Learned estimates of DFT results

With ML-r2SCAN, we obtain for NbPd5Zn (P4/mmm) an RMS Fermi velocity of 6.18 ×10⁵ m/s.
Calculations on Ca3Pd7Si2 (R-3m) with ML-r2SCAN yield an RMS Fermi velocity of 5.33 ×10⁵ m/s.
Calculations on ZnCu2Al2 (I4/mmm) with ML-r2SCAN yield an RMS Fermi velocity of 11.6 ×10⁵ m/s.
Calculations on Ta2PdAl (P4/mmm) with ML-r2SCAN yield an RMS Fermi velocity of 5.39 ×10⁵ m/s.
Calculations on K3La2InIr3Pt6 (P4mm) with ML-r2SCAN yield an RMS Fermi velocity of 3.70 ×10⁵ m/s.
Calculations on Ba3La3ZnTe8 (R-3m) with ML-r2SCAN+rVV10 yield an RMS Fermi velocity of 4.21 ×10⁵ m/s.
Calculations on ScCoNiP2 (I-4m2) with ML-r2SCAN yield an RMS Fermi velocity of 4.40 ×10⁵ m/s.
Calculations on Ba4RhGa4 (P42/nmc) with ML-r2SCAN yield an RMS Fermi velocity of 2.47 ×10⁵ m/s.
With ML-r2SCAN, we obtain for Pd12AuSn3 (P4/mmm) an RMS Fermi velocity of 2.88 ×10⁵ m/s.
Calculations on Y2Sc2Ga4Pd3 (R-3m) with ML-r2SCAN yield an RMS Fermi velocity of 3.94 ×10⁵ m/s.
Calculations on Ti6NiCo (P-1) with ML-r2SCAN yield an RMS Fermi velocity of 1.92 ×10⁵ m/s.
With ML-r2SCAN, we obtain for TiIrGa (P-62m) an RMS Fermi velocity of 2.53 ×10⁵ m/s.